Surrogate-model predictions

P63/mmc CaIn2P2(10-12) on P212121 ZnO2H2(010)
functional: ML-estimated r²SCAN+rVV10
work of separation: 1.08 J/m2

fcc Pd(100)/cubic LaRu2(111)
functional: ML-estimated r²SCAN+rVV10
work of separation: 3.58 J/m2

P63/mcm Mn5Ge3(10-10) on P6/mmm VB2(10-11)
functional: ML-estimated r²SCAN+rVV10
work of separation: 2.73 J/m2

α-Pt2Si(112)/cubic NaCl(100)
functional: ML-estimated r²SCAN+rVV10
remark: this method failed a lab check: work of separation
work of separation: 0.41 J/m2

Be(0001) on Si2N2O(110) (sinoite structure)
functional: ML-estimated r²SCAN+rVV10
remark: this method failed its lab check
work of separation: 1.62 J/m2

tetragonal Hf5Te4(100)/rhombohedral TlErS2(0001)
functional: ML-estimated r²SCAN+rVV10
remark: this method failed a lab check: work of separation
work of separation: 0.48 J/m2

tetragonal TaMoN(001)/monoclinic MgWO4(010)
functional: ML-estimated r²SCAN+rVV10
remark: this method failed a lab check: work of separation
work of separation: 0.99 J/m2

tetragonal CdGeAs2(101)/monoclinic As2Te3(201)
functional: ML-estimated r²SCAN+rVV10
work of separation: 0.34 J/m2

monoclinic Ni3Sn4(001)/cubic Ar(111)
functional: ML-estimated r²SCAN+rVV10
remark: this method failed a lab check: work of separation
work of separation: 0.16 J/m2

fcc Pt(111)/orthorhombic Zr2Se(100)
functional: ML-estimated r²SCAN+rVV10
work of separation: 3.53 J/m2

cubic HoTl(111)/fcc Pd(100)
functional: ML-estimated r²SCAN+rVV10
work of separation: 3.94 J/m2

A15 Nb3Au(100)/monoclinic ZnV2O6(001)
functional: ML-estimated r²SCAN+rVV10
remark: this method failed a lab check: work of separation
work of separation: 2.65 J/m2